A fitted model's guesses for materials that may not exist:

ML-r2SCAN gives Sr₂CuAl (Amm2) a resistivity–mean free path product along the best axis of 11.4 ×10⁻¹⁶ Ω m².
ML-r2SCAN predicts that Ba₂CoAgAs₄Au₂ (Cmm2) has a resistivity–mean free path product along the best axis of 22.4 ×10⁻¹⁶ Ω m².
ML-r2SCAN gives Hf₃Zr₂Ta₄Si₁₂C₃ (P4̄m2) a resistivity–mean free path product along the best axis of 20.8 ×10⁻¹⁶ Ω m².
ML-r2SCAN predicts that Sr2Ni3PdRh12Pb4 (Pca21) has a resistivity–mean free path product along the best axis of 14.1 ×10⁻¹⁶ Ω m².
ML-r2SCAN predicts that MnFeZnSb (R3m) has a resistivity–mean free path product along the best axis of 19.2 ×10⁻¹⁶ Ω m².
ML-r2SCAN predicts that CeAlSn₄Bi₂Pt₄ (P3̄m1) has a resistivity–mean free path product along the best axis of 16.8 ×10⁻¹⁶ Ω m².
ML-r2SCAN gives LuCr₁₄Si₉Ru₂ (I4/mmm) a resistivity–mean free path product along the best axis of 26.8 ×10⁻¹⁶ Ω m².
ML-r2SCAN gives Ti₂SbW (P6₃/mmc) a resistivity–mean free path product along the best axis of 12.2 ×10⁻¹⁶ Ω m².
ML-r2SCAN predicts that Nb2Cr3Sc (P63/mmc) has a resistivity–mean free path product along the best axis of 23.6 ×10⁻¹⁶ Ω m².
ML-r2SCAN gives YbTa₂Mn₁₂V₁₀CrRh₆ (P4/mmm) a resistivity–mean free path product along the best axis of 15.2 ×10⁻¹⁶ Ω m².
ML-r2SCAN gives InPd₃Al₂ (P4/mmm) a resistivity–mean free path product along the best axis of 9.3 ×10⁻¹⁶ Ω m².
ML-r2SCAN predicts that Y₂Ir₅Zn₅ (Pmmm) has a resistivity–mean free path product along the best axis of 8.4 ×10⁻¹⁶ Ω m².